Surrogate-model predictions

Calculations on hexagonal Zr(10-11) on a rhombohedral SrZrN2(10-14) substrate with ML-predicted r²SCAN+rVV10 (remark: this method failed a lab check: work of separation) yield a work of separation (WoS) of 2 J/m^2.

With ML-predicted r²SCAN+rVV10, we obtain for bcc Mo(110) on a cubic Ni3Ge(111) substrate a work of separation (WoS) of 4.85 J/m^2.

With ML-predicted r²SCAN+rVV10, we obtain for cubic PrB6(111) on a rhombohedral Ti8C5(0001) substrate a work of separation (WoS) of 3.95 J/m^2.

With ML-predicted r²SCAN+rVV10, we obtain for trigonal CaMg2Sb2(0001) on a MoSi2-type OsAl2(001) substrate a work of separation (WoS) of 1.26 J/m^2.

Calculations on cubic HoTl(100) on a cubic BaZrO3(100) substrate with ML-predicted r²SCAN+rVV10 (remark: this method failed a lab check: work of separation) yield a work of separation (WoS) of 2.26 J/m^2.

Calculations on C15 ScNi2(100) on a trigonal GaAsO4(01-12) substrate with ML-predicted r²SCAN+rVV10 (remark: this method failed a lab check: work of separation) yield a work of separation (WoS) of 2.82 J/m^2.

With ML-predicted r²SCAN+rVV10, we obtain for tetragonal CoGa3(100) on a tetragonal MgF2(110) substrate (remark: this method failed a lab check: work of separation) a work of separation (WoS) of 0.58 J/m^2.

Calculations on Cmcm Hf3AlN(001) on Fm-3m AcH2(110) with ML-predicted r²SCAN+rVV10 yield a work of separation (WoS) of 1.8 J/m^2.

Calculations on tetragonal Pd4S(001) on a cubic YIr2(110) substrate with ML-predicted r²SCAN+rVV10 yield a work of separation (WoS) of 4.09 J/m^2.

Calculations on cubic AlP(110) on a perovskite CaSnO3(100) substrate with ML-predicted r²SCAN+rVV10 yield a work of separation (WoS) of 2.08 J/m^2.

With ML-predicted r²SCAN+rVV10, we obtain for orthorhombic MgTi2O5(110) on a rhombohedral Ga2O3(01-12) substrate a work of separation (WoS) of 1.55 J/m^2.

Calculations on 1T-PtTe2(0001) on a L12 VIr3(111) substrate with ML-predicted r²SCAN+rVV10 yield a work of separation (WoS) of 1.97 J/m^2.